ML-r2SCAN+rVV10 with HSE06 band edges gives a cubic ErSb(100) contact to tetragonal HfO2(001) (remark: this method failed a lab check; 4f levels left out) an n-type Schottky barrier of 1.37 eV. ML-r2SCAN+rVV10 with HSE06 band edges predicts that a tetragonal MnPd(110) contact to monoclinic ScAl3N4(010) [wurtzite (11-20)] (remark: this method failed a lab check) has an n-type Schottky barrier of 2.47 eV. ML-r2SCAN+rVV10 with HSE06 band edges gives a cubic NbN(100) contact to InSe(0001) (P-6m2) (remark: this method failed a lab check) an n-type Schottky barrier of -0.20 eV. ML-r2SCAN+rVV10 with HSE06 band edges predicts that P63/m Ti3Se4(10-10) on P42/mnm GeO2(110) (remark: this method failed a lab check) has an n-type Schottky barrier of 0.11 eV. ML-r2SCAN+rVV10 with HSE06 band edges predicts that Fm-3m YH2(111) on F-43m GaAs(100) (remark: this method failed a lab check) has an n-type Schottky barrier of 0.73 eV. ML-r2SCAN+rVV10 with HSE06 band edges gives a cubic ErMg(100) contact to tetragonal CoF2(101) (remark: this method failed a lab check; 4f levels left out) an n-type Schottky barrier of 2.07 eV. ML-r2SCAN+rVV10 with HSE06 band edges gives a hexagonal Co(10-10) contact to cubic PbTe(100), coincidence cell 2 (remark: this method failed a lab check) an n-type Schottky barrier of -0.30 eV. ML-r2SCAN+rVV10 with HSE06 band edges gives P6/mmm ZrB2(0001) on P-3m1 BaMg2P2(0001) (remark: this method failed a lab check) an n-type Schottky barrier of 0.20 eV. ML-r2SCAN+rVV10 with HSE06 band edges predicts that a cubic Pt(100) contact to tetragonal Ba2SnO4(001) (remark: this method failed a lab check) has an n-type Schottky barrier of 1.62 eV. ML-r2SCAN+rVV10 with HSE06 band edges gives an orthorhombic AuSn4(010) contact to cubic BeTe(100) (remark: this method failed a lab check) an n-type Schottky barrier of 1.79 eV. ML-r2SCAN+rVV10 with HSE06 band edges gives a tetragonal HfSiS(001) contact to orthorhombic GeS(100) (remark: this method failed a lab check) an n-type Schottky barrier of 1.23 eV. ML-r2SCAN+rVV10 with HSE06 band edges predicts that a cubic PdGa(100) contact to tetragonal BaZrN2(001) (remark: this method failed a lab check) has an n-type Schottky barrier of 0.74 eV. ML-r2SCAN+rVV10 with HSE06 band edges gives P21/m MoTe2(001) on I-43d Th3P4(100) (remark: this method failed a lab check) an n-type Schottky barrier of 0.24 eV. ML-r2SCAN+rVV10 with HSE06 band edges gives a cubic TiC(100) contact to tetragonal SrMoO4(001) (remark: this method failed a lab check) an n-type Schottky barrier of 1.10 eV. ML-r2SCAN+rVV10 with HSE06 band edges gives an orthorhombic RuB2(001) contact to hexagonal MoSe2(0001) (remark: this method failed a lab check) an n-type Schottky barrier of 0.40 eV. ML-r2SCAN+rVV10 with HSE06 band edges gives I4/mcm CoSn2(101) on Pnma Sb2S3(100) (remark: this method failed a lab check) an n-type Schottky barrier of 0.50 eV. ML-r2SCAN+rVV10 with HSE06 band edges gives a hexagonal WN(0001) contact to hexagonal YSF(0001) (remark: this method failed a lab check) an n-type Schottky barrier of 1.08 eV. ML-r2SCAN+rVV10 with HSE06 band edges predicts that a monoclinic TaSe3(10-1) contact to rhombohedral CuInO2(11-20), coincidence cell 2 (remark: this method failed a lab check) has an n-type Schottky barrier of 0.98 eV. ML-r2SCAN+rVV10 with HSE06 band edges gives an orthorhombic SrSn(111) contact to tetragonal ZnF2(100) (remark: this method failed a lab check) an n-type Schottky barrier of 0.56 eV. ML-r2SCAN+rVV10 with HSE06 band edges gives a monoclinic Pd7Se2(001) contact to monoclinic B4C(010) (remark: this method failed a lab check) an n-type Schottky barrier of 2.44 eV. ML-r2SCAN+rVV10 with HSE06 band edges predicts that an orthorhombic PtSi(101) contact to tetragonal Ga2Te5(121) (remark: this method failed a lab check) has an n-type Schottky barrier of 0.79 eV. ML-r2SCAN+rVV10 with HSE06 band edges predicts that P63/mmc Cr2AlC(0001) on P63/m Sr3GaN3(0001) (remark: this method failed a lab check) has an n-type Schottky barrier of -0.45 eV. ML-r2SCAN+rVV10 with HSE06 band edges gives a cubic Cu(110) contact to trigonal MgCl2(0001) (remark: this method failed a lab check) an n-type Schottky barrier of 1.65 eV. ML-r2SCAN+rVV10 with HSE06 band edges gives an orthorhombic ZrSi2(010) contact to orthorhombic Sb2S3(100) (remark: this method failed a lab check) an n-type Schottky barrier of 0.58 eV.